Estimates for ideal, clean interfaces

Compound & Functional & Remark & Result \\
\hline
Pm-3m PaIr3(111) on P63/mmc Ta3AlC2(0001) & surrogate r2SCAN+rVV10 & - & separation work 5.1 J/m2 \\
Ti3Al(0001) (P6_3/mmc) on top of NbSi2(0001) (P6_222) & surrogate r2SCAN+rVV10 & - & separation work 4.7 J/m2 \\
ScSe(100) (Fm-3m) on top of SrRuO3(010) (Pnma) & surrogate r2SCAN+rVV10 & - & separation work 4.3 J/m2 \\
R-3m Sb(0001) on I4/mcm Ir3Si(110) & surrogate r2SCAN+rVV10 & - & separation work 2.8 J/m2 \\
ThN(100) (Fm-3m) on top of TbAs(100) (Fm-3m) & surrogate r2SCAN+rVV10 & - & separation work 1.4 J/m2 \\
HoNiSb(110) (F-43m) on top of AgAlTe2(101) (I-42d) & surrogate r2SCAN+rVV10 & - & separation work 1.1 J/m2 \\
Gd2BiO2(001) (I4/mmm) on top of TaSi2(10-10) (P6_422) & surrogate r2SCAN+rVV10 & - & separation work 2.6 J/m2 \\
SrF2(110) (Fm-3m) on top of Cu2ZnGeSe4(001) (I-42m) & surrogate r2SCAN+rVV10 & - & separation work 0.4 J/m2 \\
ThTe(110) (Pm-3m) on top of VTc(100) (Pm-3m) & surrogate r2SCAN+rVV10 & - & separation work 3.3 J/m2 \\
P-4m2 CdZnTe2(112) [zincblende (110)] on F-43m AlSb(110) & surrogate r2SCAN+rVV10 & - & separation work 1.2 J/m2 \\
Re(10-10) (P6_3/mmc) on top of K2PdCl4(100) (P4/mmm) & surrogate r2SCAN+rVV10 & this method failed a lab check: work of separation & separation work 0.6 J/m2 \\
P4/mmm FePt(001) on Fm-3m Co2MnSi(111) & surrogate r2SCAN+rVV10 & - & separation work 4.8 J/m2 \\
RuO2(110) (P4_2/mnm) on top of NbN(100) (Fm-3m) & surrogate r2SCAN+rVV10 & - & separation work 2.5 J/m2 \\
NaBr(110) (Fm-3m) on top of LiH(100) (Fm-3m) & surrogate r2SCAN+rVV10 & - & separation work 0.2 J/m2 \\
AgGaSe2(101) (I-42d) on top of Te2O5(001) (P2_1) & surrogate r2SCAN+rVV10 & - & separation work 0.9 J/m2 \\
P6/mmm HfB2(10-11) on F-43m GaSb(111)A & surrogate r2SCAN+rVV10 & this method failed a lab check: work of separation & separation work 1.8 J/m2 \\
ScPt(110) (Pm-3m) on top of Ni3S2(01-12) (R32) & surrogate r2SCAN+rVV10 & - & separation work 2.7 J/m2 \\
Zn(0001) on SrO(110) (rock salt structure) & surrogate r2SCAN+rVV10 & this method failed a lab check: a work of adhesion's change between two substrates & ideal work of separation (W_sep) 1.2 J/m2 \\
Ni(001) in contact with α-silicon nitride-type Si3N4(10−10) & surrogate r2SCAN+rVV10 & this method failed its lab check & ideal work of separation (W_sep) 2.7 J/m2 \\
SnO2(100) (P4_2/mnm) on top of SrCaGe(001) (Pnma) & surrogate r2SCAN+rVV10 & - & separation work 2 J/m2 \\
InP(111)B (F-43m) on top of SrZn2P2(0001) (P-3m1) & surrogate r2SCAN+rVV10 & - & separation work 1.2 J/m2 \\
Mo(110) (Im-3m) on top of Pd2Ge(11-21) (P-62m) & surrogate r2SCAN+rVV10 & - & separation work 3.7 J/m2 \\
CuS2(110) (Pa-3) on top of TaB(010) (Cmcm) & surrogate r2SCAN+rVV10 & - & separation work 4.4 J/m2 \\
Ta2B(101) (I4/mcm) on top of Pd4S(110) (P-42_1c) & surrogate r2SCAN+rVV10 & - & separation work 5.2 J/m2 \\
P213 PdGa(100) on Fd-3m PrPt2(100) & surrogate r2SCAN+rVV10 & - & separation work 2.6 J/m2 \\
MoSi2(101) (I4/mmm) on top of Ta2Si(112) (I4/mcm) & surrogate r2SCAN+rVV10 & - & separation work 4.1 J/m2 \\
Co(111) (Fm-3m) on top of Sn(100) (I4_1/amd) & surrogate r2SCAN+rVV10 & - & separation work 2.7 J/m2 \\
YH2(111) (Fm-3m) on top of AlF3(0001) (R-3c) & surrogate r2SCAN+rVV10 & this method failed a lab check: work of separation & separation work 0.7 J/m2 \\
Ti3AlC2(0001) (P6_3/mmc) on top of W(100) (Im-3m) & surrogate r2SCAN+rVV10 & - & separation work 4.5 J/m2 \\
Be(10-10) (P6_3/mmc) on top of PdCoO2(0001) (R-3m) & surrogate r2SCAN+rVV10 & - & separation work 5.5 J/m2 \\
Ge(111) (Fd-3m) on top of LiBr(110) (Fm-3m) & surrogate r2SCAN+rVV10 & - & separation work 0.5 J/m2 \\
Pt3Sn(111) on ZrO2(001) (baddeleyite structure) & surrogate r2SCAN+rVV10 & this method failed a lab check: a work of adhesion's change between two substrates & ideal work of separation (W_sep) 1.2 J/m2 \\